Predictions of a model fitted to DFT for known or invented materials (not simulated directly).

We ran ML-DFT (r2SCAN) on Sr2Ir4Pd11Rh2 [I4/mmm] and found that its interband imaginary permittivity ε″ at 3 eV is 12.7.
When ZrZnNi2 [P4/mmm] is calculated with ML-DFT (r2SCAN), the lowest plasmon energy is 14.7 eV.
When Sr4GaTe2Au4 [I-4m2] is calculated with ML-DFT (r2SCAN), the average elastic wave velocity v_m is 1.72 km s⁻¹.
We ran ML-DFT (r2SCAN) on Pd8Si2S [C2/m] and found that its R at λ = 633 nm is 52.9 %.
We ran ML-DFT (r2SCAN) on Sc8CAs3Al4 [R-3m] and found that its cohesive energy (E_coh) is 4.83 eV per atom.
We ran ML-DFT (r2SCAN) on PdPbS [P213] and found that its vibrational contribution to the free energy at 100 K is 22.8 meV per atom.
We ran ML-r2SCAN+rVV10 on the Si-terminated Mo3Si(110) (A15 type)–CuPd(110) interface (remark: this method failed a lab check) and found that its adhesion work (no more than twice the surface energy of the metal) is 3.64 J m⁻².
We ran ML-DFT (r2SCAN) on AlAu3Zn [Cmcm] and found that its density of states at the Fermi energy including spin-orbit interaction is 0.242 per eV per atom.
We ran ML-DFT (r2SCAN) on AgAsUO6 [P-31c] (temperature: 300 K) and found that its lattice thermal conductivity at a grain size of 100 nm is 2.06 W m-1 K-1.
We ran ML-r2SCAN shifted to the HSE06 gap on La2InGaO6 [P21/c] and found that its zero-frequency electronic refractive index is 2.05.
We ran ML-DFT (r2SCAN) on Zr9Po2 [I41/amd] and found that its total DOS at the Fermi energy is 0.90 per eV per atom.
We ran ML-r2SCAN+U on NiCu3Mn3RuO12 [R-3] and found that its spin polarisation P(E_F) is 98 %.
We ran ML-DFT (r2SCAN) on La4AgGa2 [I4/mmm] and found that its R at λ = 450 nm is 55.5 %.
When Si5H3I4Br9 [Pmna] is calculated with ML-r2SCAN+rVV10, the predicted dE_g/d ln V is 1.47 eV.
When the (001) face of Ba2Au3In [Fmmm] is calculated with ML-DFT (r2SCAN), the scalar surface stress ½ Tr f (positive if tensile) is 0.23 N/m.
When AuAgAs [F-43m] is calculated with ML-DFT (r2SCAN), the ρ·λ is 12.3 ×10⁻¹⁶ Ω m².